Estimated by a model fitted to DFT

Q: What does ML-estimated HSE06 give for P$_{\mathrm{Ga}}$-Sc$_{\mathrm{Ga}}$ in GaN (remark: shallow levels aren't counted)?
A: The (2+/0) defect level above the top of the valence band is 2.9 eV.

Q: What does surrogate HSE06 give for P$_{\mathrm{Si}}$-Cr$_{\mathrm{i}}$ in alpha-quartz SiO$_{2}$ (space group P3$_{2}$21, trigonal)?
A: The binding energy ((P$_{\mathrm{Si}}$–Cr$_{\mathrm{i}}$) (q = +2) from P$_{\mathrm{Si}}$ (q = +1) + Cr$_{\mathrm{i}}$ (q = +1), > 0 is attractive) is -1.1 eV.

Q: What does estimated HSE06 give for Cu$_{\mathrm{i}}$-Na$_{\mathrm{i}}$ in cubic ZnS (remark: shallow levels aren't counted)?
A: The (2+/0) defect level above the top of the valence band is 2.4 eV.

Q: What does surrogate HSE06 give for Cr migration by the interstitial mechanism in SiGe (space group F-43m) (ordered zinc-blende, charge 0)?
A: The migration barrier is 0.85 eV.

Task: estimate the surrogate r²SCAN result for silicon interstitial migration in AlAs (q=-2).
Answer: migration barrier 0.99 eV

Task: estimate the ML-HSE06 result for F$_{\mathrm{O}}$-Cr$_{\mathrm{i}}$ in m-HfO$_{2}$ (remark: shallow levels aren't counted).
Answer: (4+/3+) defect level above the top of the valence band 1.94 eV

Task: estimate the estimated HSE06 result for Pd$_{\mathrm{Si}}$-N$_{\mathrm{i}}$ in Si.
Answer: binding energy ((Pd$_{\mathrm{Si}}$–N$_{\mathrm{i}}$) (q = 0) from Pd$_{\mathrm{Si}}$ (q = 0) + N$_{\mathrm{i}}$ (q = 0), > 0 is attractive) 1.4 eV

Task: estimate the ML-estimated HSE06 result for Be on Si's site next to Na on C's site in 4H-SiC (space group P63mc) (remark: shallow levels aren't counted).
Answer: (2+/+) defect level above the top of the valence band 0.35 eV

Task: estimate the ML-predicted HSE06 result for Ag$_{\mathrm{Ga}}$-Ti$_{\mathrm{Ga}}$ in GaSb.
Answer: binding energy (p-type limit, E$_{F}$ = E$_{v}$, > 0 is attractive) 0.2 eV

Q: What does ML-estimated HSE06 give for O migration by the interstitial mechanism in GaP (space group F-43m) (zinc-blende, charge -2)?
A: The migration barrier is 1.82 eV.

Q: What does estimated r²SCAN give for sulfur interstitial migration in rhombohedral LiTaO$_{3}$ (q=0)?
A: The migration barrier is 0.75 eV.

Task: estimate the ML-HSE06 result for Fe on Ga's site next to Ti on Ga's site in β-Ga2O3 (space group C2/m).
Answer: binding energy ((Fe$_{\mathrm{Ga}}$–Ti$_{\mathrm{Ga}}$) (q = +2) from Fe$_{\mathrm{Ga}}$ (q = +1) + Ti$_{\mathrm{Ga}}$ (q = +1), > 0 is attractive) -0.23 eV

Task: estimate the ML-estimated HSE06 result for Mg$_{\mathrm{In}}$-Cr$_{\mathrm{i}}$ in c-In$_{2}$O$_{3}$.
Answer: binding energy (neutral defects, > 0 is attractive) 2.73 eV

Q: What does ML-estimated r²SCAN give for vacancy-assisted diffusion of substitutional tantalum on zinc sites in ZnTe (q=-1)?
A: The migration barrier is 1.49 eV.

Q: What does estimated r²SCAN give for Pt migration by the interstitial mechanism in InP (space group F-43m) (zinc-blende, charge 0)?
A: The migration barrier is 0.7 eV.

Task: estimate the ML-predicted HSE06 result for Ta$_{\mathrm{Al}}$-Cu$_{\mathrm{i}}$ in corundum (Al$_{2}$O$_{3}$).
Answer: binding energy ((Ta$_{\mathrm{Al}}$–Cu$_{\mathrm{i}}$) (q = +5) from Ta$_{\mathrm{Al}}$ (q = +2) + Cu$_{\mathrm{i}}$ (q = +3), > 0 is attractive) -1.97 eV

Q: What does surrogate HSE06 give for Hf$_{\mathrm{Si}}$-Fe$_{\mathrm{i}}$ in β-Si$_{3}$N$_{4}$ (remark: shallow levels aren't counted)?
A: The (−/2−) defect level above the top of the valence band is 4.83 eV.

Q: What does surrogate HSE06 give for Sn$_{\mathrm{Zn}}$-Fe$_{\mathrm{i}}$ in ZnO (remark: shallow levels aren't counted)?
A: The (3+/2+) defect level above the top of the valence band is 1.32 eV.

Q: What does ML-predicted HSE06 give for Cu on W's site next to a vacancy of W in 2H-WSe2 (space group P63/mmc)?
A: The binding energy (p-type limit, E$_{F}$ = E$_{v}$, > 0 is attractive) is 1.41 eV.

Task: estimate the ML-predicted HSE06 result for Br$_{\mathrm{O}}$-V$_{\mathrm{Zn}}$ in InGaZnO$_{4}$ (space group P2/m, monoclinic) (atomically ordered alloy) (remark: shallow levels aren't counted).
Answer: (3+/+) defect level below the bottom of the conduction band 2.17 eV

Q: What does ML-estimated r²SCAN give for vacancy-assisted diffusion of substitutional silver on carbon sites in rock-salt TiC?
A: The migration barrier is 4.69 eV.

Q: What does ML-predicted HSE06 give for N$_{\mathrm{O}}$-Fe$_{\mathrm{i}}$ in alpha-quartz GeO$_{2}$?
A: The binding energy (neutral defects, > 0 is attractive) is 1.89 eV.

Q: What does estimated HSE06 give for Al$_{\mathrm{Si}}$-As$_{\mathrm{Si}}$ in Si$_{2}$N$_{2}$O (space group Cmc2$_{1}$, orthorhombic) (remark: shallow levels aren't counted)?
A: The (+/0) defect level above the top of the valence band is 0.17 eV.

Task: estimate the estimated r²SCAN result for B migration by the interstitial mechanism in ZrO2 (space group P42/nmc) (tetragonal, charge -1).
Answer: migration barrier 1.62 eV